Estimates for ideal, clean interfaces

{"formula": "I4/mmm Bi2O2Se(101) on C2/m BiS2(10-1)", "xc": "ML-r2SCAN+rVV10", "ideal work of separation [J m⁻²]": 0.69}
{"formula": "tetragonal ZrO2(100) on SrO(100)", "xc": "ML-r2SCAN+rVV10", "ideal work of separation [J m⁻²]": 1.82}
{"formula": "AuSn4(001) on RuO2(100)", "xc": "ML-r2SCAN+rVV10", "ideal work of separation [J m⁻²]": 1.37}
{"formula": "Mo(110) on Rb2Se3(010)", "xc": "ML-r2SCAN+rVV10", "remark": "this method failed a lab check: work of separation", "ideal work of separation [J m⁻²]": 2.17}
{"formula": "Pm-3m ScRh3(110) on Fm-3m Pd(110)", "xc": "ML-r2SCAN+rVV10", "ideal work of separation [J m⁻²]": 4.9}
{"formula": "TbTe(100) on ZnGa2O4(100)", "xc": "ML-r2SCAN+rVV10", "remark": "this method failed a lab check: work of separation", "ideal work of separation [J m⁻²]": 2.24}
{"formula": "Rh2P(111) on cubic ZnS(111)B", "xc": "ML-r2SCAN+rVV10", "remark": "this method failed a lab check: work of separation", "ideal work of separation [J m⁻²]": 1.71}
{"formula": "Al(110) on BaTiF6(10-10)", "xc": "ML-r2SCAN+rVV10", "remark": "this method failed a lab check: work of separation", "ideal work of separation [J m⁻²]": 0.48}
{"formula": "Ba2ZnSb2(010) on BaSe3(100)", "xc": "ML-r2SCAN+rVV10", "ideal work of separation [J m⁻²]": 0.73}
{"formula": "HfB2(10-11) on ScNi2(111)", "xc": "ML-r2SCAN+rVV10", "ideal work of separation [J m⁻²]": 4.16}
{"formula": "Ta2B(211) on Cu(100)", "xc": "ML-r2SCAN+rVV10", "ideal work of separation [J m⁻²]": 3.77}
{"formula": "Nb3Ge(110) on BiSe2(100)", "xc": "ML-r2SCAN+rVV10", "remark": "this method failed a lab check: work of separation", "ideal work of separation [J m⁻²]": 3.53}
{"formula": "P6/mmm AlB2(10-11) on Fm-3m NdSe(100)", "xc": "ML-r2SCAN+rVV10", "ideal work of separation [J m⁻²]": 1.86}
{"formula": "AuSn(0001) on SrCaSn(001)", "xc": "ML-r2SCAN+rVV10", "remark": "this method failed a lab check: work of separation", "ideal work of separation [J m⁻²]": 2.02}
{"formula": "Li(111) on BaZnF4(010)", "xc": "ML-r2SCAN+rVV10", "remark": "this method failed a lab check: work of separation", "ideal work of separation [J m⁻²]": 0.82}
{"formula": "Nb5B6(010) on TiRe(110)", "xc": "ML-r2SCAN+rVV10", "ideal work of separation [J m⁻²]": 4.87}
{"formula": "Cu3Al(021) on Be(10-11)", "xc": "ML-r2SCAN+rVV10", "ideal work of separation [J m⁻²]": 3.1}
{"formula": "SrTl(110) on Pa(110)", "xc": "ML-r2SCAN+rVV10", "ideal work of separation [J m⁻²]": 1.81}
{"formula": "Ru2B3(10-10) on AgCoO2(10-10)", "xc": "ML-r2SCAN+rVV10", "remark": "this method failed a lab check: work of separation", "ideal work of separation [J m⁻²]": 3.24}
{"formula": "hexagonal BN(0001) on MgAl2C2(10-11)", "xc": "ML-r2SCAN+rVV10", "ideal work of separation [J m⁻²]": 0.36}
{"formula": "Im-3m Nb(110) on Aem2 Bi2TeO5(100)", "xc": "ML-r2SCAN+rVV10", "remark": "this method failed a lab check: work of separation", "ideal work of separation [J m⁻²]": 3.41}
{"formula": "Ac(110) on cubic TaN(100)", "xc": "ML-r2SCAN+rVV10", "ideal work of separation [J m⁻²]": 1.51}
{"formula": "P-6m2 WN(10-12) on I4/mmm Tb2O2Te(103)", "xc": "ML-r2SCAN+rVV10", "remark": "this method failed a lab check: work of separation", "ideal work of separation [J m⁻²]": 2.12}
{"formula": "Cmcm Hf3AlN(001) on Cmc21 Ag5SbS4(110)", "xc": "ML-r2SCAN+rVV10", "remark": "this method failed a lab check: work of separation", "ideal work of separation [J m⁻²]": 2.45}
{"formula": "ThN(110) on Al4CO4(110)", "xc": "ML-r2SCAN+rVV10", "remark": "this method failed a lab check: work of separation", "ideal work of separation [J m⁻²]": 1.45}
{"formula": "Pmn21 WTe2(001) on P213 CoSi(110)", "xc": "ML-r2SCAN+rVV10", "ideal work of separation [J m⁻²]": 0.62}
{"formula": "Ag3Sn(001) on Sn(100)", "xc": "ML-r2SCAN+rVV10", "ideal work of separation [J m⁻²]": 1.12}
{"formula": "ScAlO3(001) on BaS3(001)", "xc": "ML-r2SCAN+rVV10", "ideal work of separation [J m⁻²]": 0.31}
{"formula": "Pm-3m VTc(111) on Fm-3m ZrO2(110)", "xc": "ML-r2SCAN+rVV10", "remark": "this method failed a lab check: work of separation", "ideal work of separation [J m⁻²]": 2.7}
{"formula": "YAg(100) on Pt2Te3(0001)", "xc": "ML-r2SCAN+rVV10", "ideal work of separation [J m⁻²]": 2.19}
{"formula": "HfN(100) on BaHfN2(001)", "xc": "ML-r2SCAN+rVV10", "remark": "this method failed a lab check: work of separation", "ideal work of separation [J m⁻²]": 0.83}
{"formula": "Gd2BiO2(001) on RbHoSe2(10-11)", "xc": "ML-r2SCAN+rVV10", "remark": "this method failed a lab check: work of separation", "ideal work of separation [J m⁻²]": 1.22}